Ba2P(10-10) surface (P3_1, No. 144)
functional: ML-r²SCAN+D4
work function: 2.2 eV

AuZr2Ni2Rh2As4 (Pm, No. 6)
functional: ML-r2SCAN
enthalpy of formation: -0.7 eV atom⁻¹

CaCu4Al2 (I4/mmm)
functional: ML-r2SCAN
B0: 104 GPa

MnFe15P64 (C2, No. 5), point defect C_P
functional: ML-r²SCAN+rVV10 with HSE06 band edges
remark: further charges may be stable
(0/-1) thermodynamic transition level above the valence band edge: 0.5 eV

Sr5ZnGaSn2Rh2 (Cm, No. 8)
functional: ML-PBEsol + SOC
ρ(300 K): 83 μΩ·cm

Mn6ZnGe11Ru2 (P42/mcm), (101) surface
functional: ML-r2SCAN
work function: 4.5 eV

amorphous La49In11Te40
functional: ML-r2SCAN
remark: a learned potential made the glass
total dielectric constant (electronic + ionic): 23

Ti12InCu2Sn3C4O2 (Cmmm, No. 65)
functional: ML-r2SCAN
enthalpy of formation: -1.0 eV atom⁻¹

amorphous Co65La29Zr6
functional: ML-r2SCAN
remark: a learned potential made the glass
mass per unit volume: 7.4 g/cm³

SnMo2O8 (C2/m, No. 12), point defect Mo_i
functional: ML-r²SCAN+rVV10 with HSE06 band edges
remark: further charges may be stable
(+1/0) thermodynamic transition level above the valence band edge: 3.7 eV

Lu3Zn2Ga3Co (R3)
functional: ML-r2SCAN
plasma energy ħω_p: 2.6 eV

Sc2MoN (P4/mmm, No. 123)
functional: ML-r2SCAN
B0: 147 GPa

monolayer MoSSe (Se side down) on RhTe2
functional: ML-r²SCAN+rVV10
energy per unit area to separate the interface into unrelaxed slabs: 0.3 J/m^2

Zr2Al2CuTcAu(111) surface (Fm-3m, No. 225)
functional: ML-r2SCAN
E_ads of OH (r2SCAN): -2.2 eV

CaMn2N2 (I4/m, No. 87)
functional: ML-r2SCAN
predicted Eg: 0.3 eV

amorphous (La2O3)0.379(WO3)0.331(CaO)0.29
functional: ML-r²SCAN+rVV10
remark: a learned potential made the glass
E-modulus: 68 GPa